ML estimates for known or invented materials (not simulated directly):

ML-r²SCAN run on Nb4Mo3Mn (Cm) finished: ρ × λ (best axis) = 10 ×10⁻¹⁶ Ω m²
ML-r²SCAN run on InAuNi2 (I4/mmm) finished: ρ × λ (best axis) = 8 ×10⁻¹⁶ Ω m²
ML-r²SCAN run on Ni9Zn12Sc2Ba4 (R3m) finished: ρ × λ (best axis) = 17 ×10⁻¹⁶ Ω m²
ML-r²SCAN run on LaCd3Pt2 (Immm) finished: ρ × λ (best axis) = 14 ×10⁻¹⁶ Ω m²
ML-r²SCAN run on Cu3CoTi20 (Cm) finished: ρ × λ (best axis) = 27 ×10⁻¹⁶ Ω m²
ML-r²SCAN run on SrMgAu2Al2 (I4/mmm) finished: ρ × λ (best axis) = 10 ×10⁻¹⁶ Ω m²
ML-r²SCAN run on Ta2Ba2O5 (Imma) finished: ρ × λ (best axis) = 32 ×10⁻¹⁶ Ω m²
ML-r2SCAN+rVV10 run on Zr3Se5 (R-3m) finished: ρ × λ (best axis) = 18 ×10⁻¹⁶ Ω m²
ML-r²SCAN run on Ba2Zn3Si4 (C2/m) finished: ρ × λ (best axis) = 40 ×10⁻¹⁶ Ω m²
ML-r²SCAN run on YbSr4F10 (I4/mmm) finished: ρ × λ (best axis) = 192 ×10⁻¹⁶ Ω m²
ML-r²SCAN run on Tb5CoBi2 (Pnma) finished: ρ × λ (best axis) = 37 ×10⁻¹⁶ Ω m²
ML-r²SCAN run on Al3ZnSc5 (P63/mcm) finished: ρ × λ (best axis) = 17 ×10⁻¹⁶ Ω m²